Machine-learning estimates, not calculations

crystal & symmetry & case & method & result \\
\hline
diamond cubic Si & Fd-3m, no. 227 & Fe_{i}-Sb_{Si} & ML-predicted HSE06 & binding energy (positive if they attract) (Sb_Si(+1) + Fe_i(0) → Sb_Si–Fe_i(+1)) 0 eV \\
InGaZnO4 & P2/m & F on O's site next to Sr on In's site, an ordered alloy & ML-estimated HSE06 & binding energy (positive if they attract) (F_O(+1) + Sr_In(0) → F_O–Sr_In(+1)) 0.38 eV \\